Estimates, from a fitted model

ML-estimated lattice constant a [Å]
LaVSi [P4/nmm, No. 129], 4.129
Li3TiP3NbO9 [P213, No. 198], 8.70
Ti2SiC MAX phase, 3.050
CsTaMoO6 [Fd-3m, No. 227], 11.05
FeHg2(CN)6 [P-3, No. 147], 8.15
YZrC2 [R-3m, No. 166], 4.032
Nb3.6Al0.4 [Pm-3n], 6.76
ZrCu4Ni [F-43m, No. 216], 7.03